At the ML-HSE06 + SOC level, the In<sub>0.625</sub>Ga<sub>0.375</sub>As<sub>0.5625</sub>Sb<sub>0.4375</sub>/Hg<sub>x</sub>Cd<sub>1−x</sub>Te (x = 0.5625) heterojunction, pseudomorphic on CdTe(001) (remark: this method failed a lab check) shows a valence band offset E<sub>v</sub>(first layer) − E<sub>v</sub>(second layer) of 0.28 eV.
At the ML-r²SCAN level, AgScGeS<sub>3</sub> (No. 149) (T/K = 300) shows a κ<sub>L</sub> (isotopically pure) of 0.84 W/m-K.
According to ML-r2SCAN, quasi-harmonic to first order, tantalum monocarbide (No. 225) has an average linear CTE at 300 K (r2SCAN) of 6.0 10⁻⁶/K.
At the ML-r2SCAN+rVV10 with HSE06 band edges level, a C-on-Si substitution (C<sub>Si</sub>) in BeAsSi (No. 5) (growth conditions most conducive to defect formation) (remark: further charges may be stable) shows an E<sub>form</sub> (E<sub>F</sub> at midgap) of 2.28 eV.
At the ML-r²SCAN level, La2O3-doped SiO2 glass (4.7 mol% La2O3) (remark: a learned potential made the glass) shows an estimated bandgap with tail states of 4.76 eV.
According to ML-HSE06 + SOC, the Al<sub>x</sub>Ga<sub>1−x</sub>As (x = 0.5)/Al<sub>x</sub>Ga<sub>1−x</sub>As (x = 0.3125) heterojunction, pseudomorphic on GaAs(001) (remark: this method failed a lab check) has a valence band offset E<sub>v</sub>(first layer) − E<sub>v</sub>(second layer) of -0.11 eV.
At the ML-r2SCAN+rVV10 level, a (110)-oriented ordered Ge<sub>0.5</sub>Si<sub>0.5</sub>Se<sub>2</sub> surface (No. 17) shows a surface energy σ of 0.45 J/m2.
According to ML-r2SCAN+U+rVV10, Mn<sub>2</sub>Bi<sub>3</sub>O<sub>5</sub>I<sub>3</sub> (No. 2) has an effective mass of electrons of 0.70 m_e.
At the ML-r2SCAN+rVV10 level, amorphous W47As5Se48 (remark: a learned potential made the glass) shows a mass per unit volume of 10.10 g cm⁻³.
At the ML-r2SCAN+rVV10 level, Ba3CeSe4 (Cmmm) shows an estimated band gap of 0.00 eV.
According to ML-r²SCAN, Ca<sub>7</sub>(CN<sub>2</sub>)<sub>3</sub>F<sub>8</sub> (No. 166) has a formation energy per atom of -2.61 eV/atom.
According to ML-HSE, a La vacancy (V<sub>La</sub>) in La<sub>6</sub>TeO<sub>12</sub> (No. 148) (remark: further charges may be stable) has an E(+1/0) - E<sub>VBM</sub> of 1.43 eV.
At the ML-r2SCAN+rVV10 level, Sn<sub>5</sub>SbTe<sub>6</sub>Se<sub>4</sub> (No. 25) shows an estimated band gap of 0.00 eV.
According to ML-r²SCAN, a (20-21)-oriented Co<sub>5</sub>Rh<sub>6</sub>Si surface (No. 164) has an E<sub>vac</sub> − E<sub>F</sub> of 4.83 eV.
According to ML-r²SCAN, SrBi2Sn6 (P6/mmm) has a plasma frequency of 5.99 eV.
At the ML-r²SCAN level, a (110)-oriented SrScHfAsO<sub>7</sub> surface (No. 33) shows an ionisation energy of 5.98 eV.
According to ML-r²SCAN, SrCaAcBiO<sub>6</sub> (No. 38) has an isotropic average of the lattice thermal conductivity tensor at 300 K without isotopic disorder (phonon Boltzmann equation, r2SCAN meta-GGA) of 2.40 W/m-K.
According to ML-HSE, AgCuAl2Mg4Te8 (I4/mmm, #139) has an estimated band gap of 1.50 eV.
According to ML-r2SCAN+rVV10, the single-layer MoTe<sub>2</sub>/Sb(01-12) interface has an unrelaxed work of separation W<sub>sep</sub> of 0.37 J/m2.
At the ML-r²SCAN level, a (10-10)-oriented RhCu<sub>4</sub>Zn surface (No. 146) shows a surface energy σ of 1.71 J/m2.
According to ML-DD-r2SCANH with spin-orbit coupling, ZnGa2OsN4 (Pnna) has an estimated band gap of 1.28 eV.
At the ML-r²SCAN level, a-SiO<sub>2</sub> with a LaLu metal gate (remark: a learned potential made the glass) shows an unrelaxed work of separation of 3.18 J/m2.
According to ML-GGA-PBEsol, a (001)-oriented TiZr<sub>4</sub>Ru<sub>3</sub>Sn surface (No. 129) has a surface energy σ of 0.98 J/m2.
At the ML-r2SCAN+rVV10 level, ordered BaBr<sub>0.25</sub>Cl<sub>1.75</sub> (No. 15) shows a bulk modulus of 29.8 GPa.
At the ML-r2SCAN+rVV10 level, SrIrBi (No. 109) shows a plasma frequency of 2.20 eV.
At the ML-r²SCAN level, SrHf<sub>2</sub>ZrN<sub>4</sub> (No. 10) shows an estimated band gap of 0.00 eV.
According to ML-HSE06 + SOC, the Al<sub>x</sub>Ga<sub>1−x</sub>As (x = 0.6875)/GaAs<sub>1−x</sub>P<sub>x</sub> (x = 0.8125) heterojunction, pseudomorphic on In<sub>0.1875</sub>Al<sub>0.8125</sub>P(110) (remark: this method failed a lab check) has a valence band offset E<sub>v</sub>(first layer) − E<sub>v</sub>(second layer) of 0.09 eV.
According to ML-r²SCAN, a (10-10)-oriented Y<sub>4</sub>Er<sub>2</sub>Se<sub>3</sub>S<sub>6</sub> surface (No. 164) (from the bulk band edges) (remark: 4f levels left out) has an ionisation energy of 5.73 eV.
At the ML-r²SCAN level, YAl<sub>2</sub>Au<sub>2</sub> (No. 164) shows a room-temperature resistivity of 13.4 micro-ohm cm.
According to ML-r2SCAN with HSE06 band edges, Cu2Sb on InAlAs2(001) (remark: this method failed a lab check) has a barrier height Φ<sub>Bn</sub> of 0.61 eV.
According to ML-r2SCAN+U, a neutral O vacancy in Li4GdCr3Si4O16 (P2) (O-rich) has a ΔE<sub>f</sub> of 5.72 eV.
According to ML-r2SCAN+rVV10, the single-layer MoSi<sub>2</sub>N<sub>4</sub>/Sn(100) interface has an unrelaxed work of separation W<sub>sep</sub> of 0.32 J/m2.